Ba2O6SSr [C2/m, no. 12] by ML-DFT (r2SCAN) => ion-clamped dielectric constant 3.50
AuCCuO4Si2 [P-1, no. 2] by ML-DFT (r2SCAN) => ion-clamped dielectric constant 3.72
Cd2MgS2Se [Imm2, no. 44] by ML-DFT (r2SCAN) => r2SCAN electronic dielectric constant 5.05
Mo3O14P2 [C2, no. 5] by ML-DFT (r2SCAN) => r2SCAN electronic dielectric constant 3.75
As2Nb2O9Pb [I4/mmm, no. 139] by ML-DFT (r2SCAN) => r2SCAN electronic dielectric constant 5.05
cesium silver scandium chloride Cs2AgScCl6 [Fm-3m, no. 225] by ML-hybrid DFT (HSE06) => ion-clamped dielectric constant 3.13
strontium gallium arsenide Sr3Ga2As4 [C2/c, no. 15] by ML-r2SCAN and r2SCAN+rVV10 => ion-clamped dielectric constant 9.3
Cr5O19P2Sc [P63mc, no. 186] by ML-HSE06, on the structure from r2SCAN+U => ion-clamped dielectric constant 4.46
Cs2Zn2Cd2Te4S [P3] by ML-hybrid DFT (HSE06) => ion-clamped dielectric constant 5.56
NdO12P4Rb [P-1, no. 2] by ML-hybrid DFT (HSE06) => ion-clamped dielectric constant 2.51
tin sulfide SnS [R3m, no. 160] by ML-r2SCAN and r2SCAN+rVV10 => ion-clamped dielectric constant 20.0
Ba2LaB2VO8 [I4/mcm] by ML-hybrid DFT (HSE06) => ion-clamped dielectric constant 3.69
lithium calcium tantalum oxide LiCaTaO4 [P31c, no. 159] by ML-DFT (r2SCAN) => r2SCAN electronic dielectric constant 3.49
O2SeSr3 [P-3m1, no. 164] by ML-hybrid DFT (HSE06) => ion-clamped dielectric constant 3.92
O9Rh2Te3 [Cc, no. 9] by ML-hybrid DFT (HSE06) => ion-clamped dielectric constant 5.42
CuIn5S8 [P-3] by ML-hybrid DFT (HSE06) => ion-clamped dielectric constant 6.54